A fitted model's guesses for materials that may not exist

We ran ML-r²SCAN on the V_Tb^0 defect in TbCuZn2 (space group Cmcm) (at the Tb-rich extreme) and found that its formation energy is 3.02 eV.
We ran ML-r²SCAN on aluminum silicon tantalum oxide glass (Si/(Al+Si+Ta) = 0.37, Ta/(Al+Si+Ta) = 0.22) (remark: a learned potential made the glass) and found that its formation energy is -2.98 eV/atom.
We ran ML-r²SCAN on Te-Si-Ge glass (33 at.% Si and 24 at.% Ge, balance Te) (remark: a learned potential made the glass) and found that its static dielectric constant is 16.9.
When Sr2CaTe3 (space group P-3m1) is calculated with ML-r2SCAN+rVV10, the hole mass is 0.62 m_e.
When amorphous Al43P30Si27 oxide is calculated with ML-r2SCAN+rVV10 (remark: a learned potential made the glass), the Young's modulus is 73 GPa.
When ScRhP (space group Pnma) is calculated with ML-r²SCAN, the resistivity at 300 K is 87 μΩ cm.
When the V_Sc^0 defect in Sc6Ir7Al16 (space group Fm-3m) (at the Sc-rich extreme) is calculated with ML-r²SCAN, the formation energy is 2.68 eV.
We ran ML-HSE on triplite-type LiFe(SO4)F and found that its electronic permittivity is 2.51.
We ran ML-GGA-PBEsol on the (001) surface of TaIn3 (space group Pmmn) and found that its surface energy is 0.93 J/m2.
We ran ML-r²SCAN on Cu2Pd10Pt9Au3 (space group Immm) and found that its bulk modulus is 209 GPa.
When the HoRuSi(1 0 1) surface (space group Pnma) is calculated with ML-r²SCAN, the work function is 3.03 eV.
We ran ML-r2SCAN+rVV10 on GaSO2Br (space group P21) and found that its electron effective mass is 2.07 m_e.
We ran ML-r²SCAN on Hf5Ga2C3 (space group R-3m) and found that its shear modulus is 123 GPa.
When the Cu_i defect in K4TlF5 (space group I4/m) is calculated with ML-HSE (remark: further charges may be stable), the transition level above valence band (0/-1) is 4.33 eV.
We ran ML-r2SCAN+rVV10 on Zn4AsI5 (space group C2/m) and found that its electron effective mass is 0.28 m_e.
We ran ML-r2SCAN+U and PBEsol+U on AlFeAg2TeSe3 (space group P-1) and found that its electronic permittivity is 10.1.